Values estimated by a neural network for known or invented materials (not simulated directly)

β-Al0.25In0.5Ga1.25O3/β-Al0.75In0.25GaO3 on β-Al0.25Ga1.75O3(010) / an ML model of a dielectric-dependent hybrid with spin–orbit coupling (remark: this method failed a lab check) / E_c(β-Al₀.₇₅In₀.₂₅GaO₃) - E_c(β-Al₀.₂₅In₀.₅Ga₁.₂₅O₃): 0.86 eV
Al6 Fe2 Ge1 Mo2 (C2/m) / ML-r2SCAN / estimated band gap: 0.00 eV
GeSO4 (Cmmm), (111) surface, from the bulk band edges / ML-r²SCAN+U / IP: 6.88 eV
RbYS₂ (10-14) on GaP (111)B / ML-r²SCAN+rVV10 with HSE06 band edges / E_v(RbYS₂) - E_v(GaP): -1.35 eV
potassium bismuth oxide K₃BiO₃ (I-43m), at 300 K / ML-r2SCAN / lattice thermal conductivity without isotope scattering: 1.48 W/(m K)
barium titanium oxide Ba₂TiO₄ (P2₁/c), Al_Ti center, in the growth that favours it most / ML-r²SCAN with HSE06 band edges (remark: further charges may be stable) / E_form (E_F at midgap): -0.63 eV
a-SiO₂/a-HfO₂ heterostructure with a ternary oxide interlayer of 75 cation% Y and 25 cation% Mg / ML-r2SCAN (remark: a learned potential made the glass; this method failed a lab check; the HfO2 is largely crystalline) / change in threshold voltage: -0.390 V
lutetium scandium sulfide LuScS₃ (Pnma), (121)-oriented surface / ML-r²SCAN+rVV10 / IP: 6.28 eV